Throughout this document, values are a machine-learned model's estimates of what the named functional would produce, not calculations or measurements. Some random noise has been added.

In the case of the GdSi2/Si(001) interface with interstitial S (remark: an idealized interface), the minimum segregation energy (interface minus semiconductor interior, at the most favourable site) from estimated r2SCAN is -4.5 eV.
In the case of a defect pair in BN (F-43m) with the Mn_i defect next to the Ag_B substitutional defect, the pair stabilization energy (energy saved by combining two neutral defects into a neutral complex) from estimated HSE06 is 4.6 eV.
In the estimated r2SCAN description of a substitutional Sn atom at the plane of contact between TaAl3 (relaxed from COD 4312726) and Si(001) (remark: an idealized interface), the segregation energy (minimum dopant energy over interface sites minus its energy within the semiconductor) is -0.4 eV.
The complex binding energy (sum of the two neutral formation energies minus that of the neutral pair) for substitutional Ni on the Al site with an extra S atom between lattice sites as its nearest neighbour in wurtzite AlN, according to estimated HSE06, is about 3.87 eV.
If you need the segregation energy (negative when the best interface site is more stable than a site inside the semiconductor) for Te on the Si sublattice at the boundary between SiGe(110) and a film of Tm (remark: an idealized interface), estimated r2SCAN gives about -3.0 eV.
The estimated HSE06 functional places the pair binding strength (energy by which the neutral pair lies below its separate neutral constituents) for the nearest-neighbour pair of the Ru_Zn substitutional defect and a single Cd atom replacing Zn in zinc-blende ZnSe at 0.53 eV.
For the nearest-neighbour configuration of substitutional Cd and an interstitial Pd atom in germanium, the defect-pair binding energy (all species neutral, positive for attraction) expected from estimated HSE06 is 1.2 eV.
Next is an interface between Pd2Ge and Ge(111) containing the B_Ge substitutional defect (remark: an idealized interface), where estimated r2SCAN puts the segregation energy (best interface site versus semiconductor bulk, negative values favour pile-up) at 0.3 eV.
With estimated r2SCAN+rVV10, the relaxed work of separation for Mo(110) on rock salt-type ZrC(110) with O at an areal density of 9.6 nm^-2 between them (remark: this method has passed no lab check, and failed one on pairs that react) is about 2.91 J/m2.
As for N on a host lattice site at an interface site in the NbC/Si(001) stack (remark: an idealized interface), the interface segregation energy with estimated r2SCAN comes out at -2.24 eV.
Result for a film of La(111) on anti-rutile-type Ti2N(101) with an amount of F equivalent to 0.67 ML at the interface (remark: not checked against measurements), estimated r2SCAN level, relaxed work of separation: 1.5 J/m2.
Using estimated HSE06, we find that the defect binding energy (pair and separate parts all uncharged, positive means bound) for the Pd_Ge substitutional defect adjacent to the Na_Si substitutional defect in SiGe, ordered as zinc blende (the real alloy is random) is about 1.49 eV.
